Output of a DFT surrogate for possibly hypothetical materials:

Fr₇K₁₅TaPd₇F₄₁ (space group Cm, monoclinic)
functional: ML-r²SCANh
remark: without LO-TO splitting
top optical phonon: 587 cm-1

Al₄BiSb₃ (space group I-42m, tetragonal)
functional: ML-DFT (r2SCAN)
remark: without LO-TO splitting
top optical phonon: 333 cm-1

RbGeTaO₅ (space group Pnma, orthorhombic)
functional: ML-r²SCANh
remark: without LO-TO splitting
top optical phonon: 999 cm-1

K₃Li₄Lu₇SnO₁₆ (space group R3m, rhombohedral)
functional: ML-hybrid DFT (HSE06)
remark: without LO-TO splitting
top optical phonon: 700 cm-1

MgScCl4 (space group P2/m)
functional: ML-r²SCAN+rVV10
remark: without LO-TO splitting
top optical phonon: 345 cm-1

Na₂W₂O₇ (space group P-4m2, tetragonal)
functional: ML-DFT (r2SCAN)
remark: without LO-TO splitting
top optical phonon: 975 cm-1

NdPS4 (space group I41/acd)
functional: ML-DFT (r2SCAN)
remark: without LO-TO splitting
top optical phonon: 598 cm-1

Ca₃GeC₃ (space group R-3, rhombohedral)
functional: ML-DFT (r2SCAN)
remark: without LO-TO splitting
top optical phonon: 1340 cm-1

MnHf₂O₆ (space group Pnnm, orthorhombic)
functional: ML-DFT (r2SCAN)
remark: without LO-TO splitting
top optical phonon: 787 cm-1

Be₂HfN₂ (space group Pmmm, orthorhombic)
functional: ML-r²SCANh
remark: without LO-TO splitting
top optical phonon: 892 cm-1

KWO₃F (space group P2₁/m, monoclinic)
functional: ML-DFT (r2SCAN)
remark: without LO-TO splitting
top optical phonon: 1008 cm-1

Ba₂InTiS₅ (space group Cmc2₁, orthorhombic)
functional: ML-r²SCAN+rVV10
remark: without LO-TO splitting
top optical phonon: 370 cm-1